formula; space group; functional; vacuum work function [eV]
(21-31) InEuO surface; R-3m; ML-DFT (r2SCAN); 3.05
(10-11) P2Co4InSn surface; R-3m; ML-DFT (r2SCAN); 4.60